Machine-learning estimates, not calculations

Task: estimate the ML-r²SCAN+rVV10 result for TaNi3 (100) on a TaO2 (100) substrate.
Answer: work of interfacial separation 2.6 J/m^2

Q: What does ML-r²SCAN+rVV10 give for NiB (010) on a BeO2H2 (001) substrate (remark: this method failed a lab check: work of separation)?
A: The work of interfacial separation is 0.3 J/m^2.